- rhombohedral ScSb3(VO4)6 (space group R3): ML-DFT (r2SCAN) elastic shear modulus 31.5 GPa
- rhombohedral Hf2NbZn3 (space group R-3m): ML-DFT (r2SCAN) formation energy per atom -0.21 eV per atom
- GaAs0.9375P0.0625/In0.375Al0.625P on GaAs(001): ML-HSE06 + spin-orbit coupling (remark: this method failed a lab check) hole barrier from GaAs0.9375P0.0625 into In0.375Al0.625P 0.78 eV
- rhombohedral CaCd(CO3)2 (space group R-3): ML-DFT (r2SCAN) formation energy per atom -1.97 eV per atom
- PdSb on ZnO(0001): ML-r2SCAN with HSE06 band edges (remark: this method failed a lab check) electron Schottky barrier -0.25 eV
- cubic HoTl(110) deposited on orthorhombic strontium stannate (010): ML-r2SCAN+rVV10 with HSE06 band edges (remark: this method failed a lab check; 4f levels left out) electron Schottky barrier -0.27 eV
- monoclinic NaAgMgSiO4 (space group Pc), calculated at 300 K: ML-DFT (r2SCAN) isotopically pure κph 2.03 W/m-K
- orthorhombic V2Ni30Ge7Ru (space group Cmm2): ML-DFT (r2SCAN) plasma frequency 1.98 eV
- monoclinic Mn4Ta3Mo6Ga2C6(0 1 0) (space group C2/m): ML-RPBE RPBE ΔE_ads(*H) -0.53 eV
- Pt3Sn(111)/1L-MoSi2N4 contact: ML-r2SCAN+rVV10 with HSE06 band edges (remark: this method failed a lab check) electron Schottky barrier 0.95 eV
- monoclinic LiPbSbS3 (space group P21/c): ML-DFT (r2SCAN) CBM effective mass 0.41 m_0
- Sr2ZnSnS5 (space group Cmc21): ML-r2SCAN+rVV10 effective mass of a hole (m*h) 1.28 m_0
- Ca2Ga3 (space group Fdd2), (101) surface: ML-DFT (r2SCAN) γ_surf 0.84 J m-2
- monoclinic LiAsSi2O6 (space group C2/c), vacancy-mediated lithium self-diffusion, ion charge: 1, path: the easiest: ML-HSE06 on a learned potential's paths activation energy for migration 1.25 eV
- KSe (space group Cmcm): ML-hybrid DFT (HSE06) predicted bandgap 1.65 eV
- cubic LaMg2(111)/cubic hafnium oxide (111) junction: ML-r2SCAN+rVV10 (remark: this method failed a lab check) work of separation per unit area 1.24 J m-2